ML-r2SCAN+rVV10 gives triclinic V2Te3O11 in P-1 (absolute temperature 300 K) a phonon frequency below which 50% of the heat is carried of 43.7 cm⁻¹.
ML-r2SCAN meta-GGA gives orthorhombic CaMg5Pt2 in Immm an ε2 at 2 eV excluding the intraband (Drude) term of 10.4.
ML-r2SCAN meta-GGA gives Ni2ZnIrO6 in R3 an energy separation to the next valence band of the same spin of 0.044 eV.
ML-r2SCAN+U gives orthorhombic RaNi3O4 in Ama2 a spacing of the two lowest conduction bands in the spin channel of the CBM of 0.05 eV.
ML-r2SCAN meta-GGA predicts that monoclinic Mg5Zn2In5Au3 in P2/m has an ε2 at 5 eV excluding the intraband (Drude) term of 2.17.
ML-r2SCAN+rVV10 predicts that tetragonal SrAl2Te4 in P4/nbm (absolute temperature 300 K) has a median lifetime of heat-carrying phonons of 14.2 ps.
ML-r2SCAN meta-GGA gives tetragonal Ca2Pt4Ga3Sb in P-4m2 a bulk resistivity × electron mean free path of 18.5 ×10⁻¹⁶ Ω m².
ML-r2SCAN meta-GGA gives tetragonal Mn4Fe3NiSb4Ir2Pt6 in I-4m2 a spin polarization of the current of 54 %.